Properties predicted by machine learning for materials that may not exist (not first-principles results).

ML-r2SCAN+rVV10 predicts that glassy tellurium lead oxide (Te₀.₆₉Pb₀.₃₁O₁.₆₉) (remark: a learned potential made the glass) has a formation energy of -1.16 eV/atom.

ML-r2SCAN with HSE06 band edges gives K incorporated on the Ba sublattice in BaO in P6₃/mmc, #194 (remark: further charges may be stable) a transition level above valence band (0/-1) of 0.45 eV.

ML-r2SCAN+rVV10 with HSE06 band edges predicts that the cubic silicon(100)/tetragonal copper aluminum disulfide (110) interface has a valence offset (film less substrate) of 1.21 eV.

ML-HSE06 predicts that La2Pt4Ti3P in P-4m2 has an estimated band gap of 0.00 eV.